Values estimated by a neural network for known or invented materials:

monoclinic Y2Ga16CoAgSn2 in P21/m
functional: ML-r2SCAN meta-GGA
elastic constant (C44): 31.3 GPa